| compound | symmetry | functional | remark | predicted smallest direct gap [eV] |
|---|---|---|---|---|
| Ir2PbI8 | C2/m | ML-r2SCAN+U+rVV10 | - | 1.36 |
| PtInCl3 | R-3 | ML-rev-vdW-DF2 | - | 1.44 |
| CuLi4Br5 | R3m | ML-r2SCAN+rVV10 | - | 2.01 |
| Ca4Al6O12Se | P1 | ML-DFT-HSE06 | - | 4.46 |
| BeMgCs2As2 | Ibam | ML-DFT-HSE06 | - | 1.95 |
| SiBrF3 | Cmc2_1 | ML-DFT-HSE06 | - | 7.02 |
| BaKBr3 | C2/m | ML-r2SCAN+rVV10 | - | 4.96 |
| AgTeCl2F4 | C2/m | ML-DFT-HSE06 | - | 1.12 |
| InRhO2(OH)2 | Pm | ML-DFT-HSE06 | - | 3.26 |
| MoCa2O4 | Pccn | ML-r2SCAN+U | - | 1.64 |
| ZnMg4S5 | I4/m | ML-r2SCAN+rVV10 | - | 3.09 |
| Al4TiGeO10 | Immm | ML-DFT-r2SCAN | - | 2.81 |
| Nb3CsFrO8 | P4bm | ML-r2SCAN+U | - | 0.50 |
| TbP3O9 | P2_1/c | ML-DFT-HSE06 | 4f levels left out | 7.73 |
| MoMgO4 | Cmmm | ML-DFT-r2SCAN | - | 1.45 |
| Zr4Sb2O11 | C2/c | ML-DFT-r2SCAN | - | 3.46 |